Machine-learning estimates, not calculations

[surrogate HSE06] monoclinic ZrO₂ in P2₁/c, pair made of a C substitutional on O and an interstitial N atom (C_O–Nᵢ): association energy ((C_O-Nᵢ)⁵⁺ from C_O⁴⁺ + Nᵢ¹⁺, positive = bound) = 2.85 eV
[surrogate HSE06] 4H-SiC, pair made of a native Si interstitial and an interstitial vanadium atom: association energy ((Siᵢ-vanadiumᵢ)¹⁻ from Siᵢ¹⁻ + vanadiumᵢ⁰, positive = bound) = 2.86 eV
[ML-predicted HSE06] monoclinic HfO2 in P21/c, P on Hf's site next to interstitial Na: association energy ((P_Hf-Naᵢ)²⁻ from P_Hf³⁻ + Naᵢ¹⁺, positive = bound) = 1.79 eV
[ML-HSE06] diamond cubic Si in Fd3̄m, pair made of a Bi substitutional and an interstitial Mn atom (Bi_Si–Mnᵢ): association energy (E_F = E_v + E_g/2, positive = bound) = -0.16 eV
[ML-estimated HSE06] β-Ga₂O₃, pair made of a F substitutional on O and an interstitial Cr atom (F_O–Crᵢ): association energy (neutral pair from neutral constituents, positive = bound) = 0.17 eV
[surrogate HSE06] α-quartz SiO₂ in P3₂21, pair made of a Nb substitutional on Si and a Sr substitutional on Si (NbSi–SrSi): association energy ((Nb_Si-Sr_Si)³⁻ from Nb_Si¹⁻ + Sr_Si²⁻, positive = bound) = -0.92 eV
[ML-HSE06] α-Al₂O₃ in R3̄c, pair made of a La substitutional on Al and a Sn substitutional on Al (LaAl–SnAl): association energy (n-type limit, E_F = E_c, positive = bound) = 0.39 eV
[estimated HSE06] cubic diamond (C), pair made of a S substitutional and an interstitial Fe atom (S_C–Feᵢ): association energy ((S_C-Feᵢ)¹⁺ from S_C¹⁺ + Feᵢ⁰, positive = bound) = 1.63 eV